The numbers that follow are not calculations or measurements: all are machine-learned estimates of what the specified method would give. Some random noise has been added.

For an interstitial titanium atom adjacent to an interstitial vanadium atom in C-type Y2O3, the E_b (neutral pair from neutral constituents, isolated defects minus complex) expected from ML-estimated HSE06 is 0.6 eV.
Estimated pairing energy (positive means attraction) for neutral pair from neutral constituents for the (S_{i} + O_{i}) complex in α-germanium (ML-estimated HSE06): 0.41 eV.
The value we adopt for the ML-estimated r2SCAN segregation energy of substitutional antimony at the Zr5Ge3/Ge(110) interface (remark: an idealized interface) is -1.23 eV.
The short answer is that the ML-estimated HSE06 sequential binding energy (energy with which the preformed neutral cluster holds one further neutral interstitial) for an interstitial tantalum atom held at the vacancy-centred BiV cluster in Ge is about 3.1 eV.
What does ML-estimated HSE06 give for the capture energy (drop in energy on adding one neutral interstitial to the neutral cluster) of an extra gold atom between lattice sites attached to the CV cluster in diamond-cubic germanium? about 5.5 eV.
Evaluating the association energy (neutral pair from neutral constituents, energy cost of separating the pair) for the complex formed by the W interstitial and a Se dopant on a Si site in zincblende GeSi (atomically ordered alloy) with ML-estimated HSE06 gives 0.43 eV.
With the ML-estimated HSE06 functional, the complex binding energy for neutral pair from neutral constituents (positive = bound) for O on F's site next to interstitial B in CaF2 (Fm-3m) works out to about 8.35 eV.
For a system consisting of the Pd(111)-on-MgAl2O4(001) interface carrying titanium at an areal density of 9.2 nm^-2 (remark: this method failed a lab check: a work of adhesion's change between two substrates), the ML-estimated r2SCAN+rVV10 work of separation after relaxation is about 1.6 J/m².
Next is C54-type TiSi2(111) covered first with an amount of chlorine equivalent to 0.60 ML and then with Al3Sc(111) (remark: this method has passed no lab check, and failed one on pairs that react), where ML-estimated r2SCAN+rVV10 puts the relaxed adhesion energy (work per area to split the interface, minimized over which surface keeps the impurity) at 0.5 J/m².
In the case of an adsorbed boron atom and the tellurium-on-Se substitution on neighbouring sites in 1L WSe2, the association energy (energy released on pairing, with all species neutral) from ML-estimated HSE06 is about 1.4 eV.
Entry for a layer of Ru(0001) on a substrate of MgO(110) with 9.6 sulfur atoms per square nanometre sandwiched between them (remark: this method failed a lab check: a work of adhesion's change between two substrates): ML-estimated r2SCAN+rVV10 relaxed separation work (lower of the values for leaving the impurity on the film or on the substrate) = 0.9 J/m².
Checked the ML-estimated r2SCAN+rVV10 work of separation (relaxed separated slabs minus the joined interface, per unit area, with the impurity on its preferred side) for Mo(110) bonded to polar orthorhombic hafnia-type ZrO2(210) with an amount of carbon equivalent to 3/4 ML in between (remark: this method failed a lab check: a work of adhesion's change between two substrates) and got 1.8 J/m².
The ML-estimated HSE06 number for the binding energy for neutral defects (energy cost of separating the pair) of a complex of an interstitial Ru atom and a substitutional Li impurity at the Hf site (Ru<sub>i</sub>–Li<sub>Hf</sub>) in monoclinic hafnium(IV) oxide (P2<sub>1</sub>/c) is about 6.23 eV.
Question: For a-Al2Mg2O5 on Si(001) with a substitutional zinc atom at the interface (remark: an idealized interface; a learned potential made the glass), what is the dopant segregation energy (best interface site relative to the semiconductor interior, negative if the interface is preferred) in ML-estimated r2SCAN? Answer: -0.17 eV.
